Surrogate-model predictions

{"compound": "Immm V3B4(001) on Immm Na2PtO2(011)", "method": "estimated r2SCAN+rVV10", "remark": "this method failed a lab check: work of separation", "interfacial work of separation [J m-2]": 1.31}
{"compound": "CuPN2(100) (I-42d)/Al4C3(0001) (R-3m) stack", "method": "estimated r2SCAN+rVV10", "interfacial work of separation [J m-2]": 1.98}
{"compound": "NbRh3(110) (Pm-3m)/Ta4AlC3(0001) (P63/mmc) stack", "method": "estimated r2SCAN+rVV10", "interfacial work of separation [J m-2]": 5.47}
{"compound": "P-3m1 CaMg2N2(0001) on R-3m KLaTe2(0001)", "method": "estimated r2SCAN+rVV10", "interfacial work of separation [J m-2]": 0.26}
{"compound": "P63/mmc Co(10-11) on I-42m Cu2CdGeTe4(110)", "method": "estimated r2SCAN+rVV10", "remark": "this method failed a lab check: work of separation", "interfacial work of separation [J m-2]": 1.88}
{"compound": "B13C2(0001) (R-3m)/YH2(111) (Fm-3m) stack", "method": "estimated r2SCAN+rVV10", "interfacial work of separation [J m-2]": 2.49}
{"compound": "Pm-3n Mo3Ge(111) on P4/nmm LaOF(101)", "method": "estimated r2SCAN+rVV10", "remark": "this method failed a lab check: work of separation", "interfacial work of separation [J m-2]": 1.93}
{"compound": "Cu(001)/RuSi(110) stack", "method": "estimated r2SCAN+rVV10", "remark": "this method has passed no lab check, and failed one on pairs that react", "interfacial work of separation [J m-2]": 3.18}
{"compound": "ZnCl2(010) (Pna21)/NbFeSb(110) (F-43m) stack", "method": "estimated r2SCAN+rVV10", "interfacial work of separation [J m-2]": 1.23}
{"compound": "InBi(001) (P4/nmm)/HfH2(112) (I4/mmm) stack", "method": "estimated r2SCAN+rVV10", "interfacial work of separation [J m-2]": 1.12}
{"compound": "Zr3GeO8(001) (I-42m)/ZnAl2S4(100) (Fd-3m) stack", "method": "estimated r2SCAN+rVV10", "interfacial work of separation [J m-2]": 1.06}
{"compound": "CoGa(111) (Pm-3m)/W(111) (Pm-3n) stack", "method": "estimated r2SCAN+rVV10", "interfacial work of separation [J m-2]": 6.4}
{"compound": "Fe2B(001) (I4/mcm)/Sr3SiO(010) (Pnma) stack", "method": "estimated r2SCAN+rVV10", "remark": "this method failed a lab check: work of separation", "interfacial work of separation [J m-2]": 1.91}
{"compound": "Pt5Se4(001) (P21/c)/Ir(110) (Fm-3m) stack", "method": "estimated r2SCAN+rVV10", "interfacial work of separation [J m-2]": 2.81}
{"compound": "CdSe(110) (F-43m)/MgF2(110) (P42/mnm) stack", "method": "estimated r2SCAN+rVV10", "interfacial work of separation [J m-2]": 0.3}
{"compound": "BaMg2Sb2(0001) (P-3m1)/Sr2Ge(010) (Pnma) stack", "method": "estimated r2SCAN+rVV10", "interfacial work of separation [J m-2]": 1.09}
{"compound": "P-3m1 Ta2C(01-11) on P21/c As2Se3(010)", "method": "estimated r2SCAN+rVV10", "remark": "this method failed a lab check: work of separation", "interfacial work of separation [J m-2]": 1.99}
{"compound": "Cu2SnTe3(121) (Imm2)/YPd3(111) (Pm-3m) stack", "method": "estimated r2SCAN+rVV10", "interfacial work of separation [J m-2]": 2}
{"compound": "Tc(0001) (P63/mmc)/PbTiO3(100) (P4mm) stack", "method": "estimated r2SCAN+rVV10", "remark": "this method failed a lab check: work of separation", "interfacial work of separation [J m-2]": 2}
{"compound": "HfS2(0001) (P-3m1)/GdScO3(100) (Pnma) stack", "method": "estimated r2SCAN+rVV10", "interfacial work of separation [J m-2]": 0.47}
{"compound": "SrAg5(0001) (P6/mmm)/HfH2(101) (I4/mmm) stack", "method": "estimated r2SCAN+rVV10", "interfacial work of separation [J m-2]": 1.86}
{"compound": "TiSi2(010) (Fddd)/NdGa2(10-11) (P6/mmm) stack", "method": "estimated r2SCAN+rVV10", "interfacial work of separation [J m-2]": 2.24}
{"compound": "Cr(110)/HfSiO4(101) stack", "method": "estimated r2SCAN+rVV10", "remark": "this method failed a lab check: a work of adhesion's change between two substrates", "interfacial work of separation [J m-2]": 1.63}
{"compound": "Co2MnGe(110) (Fm-3m)/BaZrO3(110) (Pm-3m) stack", "method": "estimated r2SCAN+rVV10", "remark": "this method failed a lab check: work of separation", "interfacial work of separation [J m-2]": 1.74}